# Neural-network predictions

ML-DFT (r2SCAN) predicts that CaLu₂Te₄ [Pnma] has a mean electron effective mass of 0.4 m_e.

ML-r2SCAN+rVV10 predicts that 1L MoSi₂N₄ in contact with Td-MoTe₂ has a unrelaxed work of separation of 0.3 J/m².

ML-r2SCAN+rVV10 with HSE06 band edges predicts that Al₅C₃N(0001) [P6₃/mmc] contacted by TaN(112̄0) [P6̄2m] (remark: this method failed a lab check) has an electron barrier of 1.7 eV.

ML-r2SCAN+rVV10 predicts that amorphous Co55Mo45 oxynitride with 23% N (remark: a learned potential made the glass) has a Young's modulus of 84 GPa.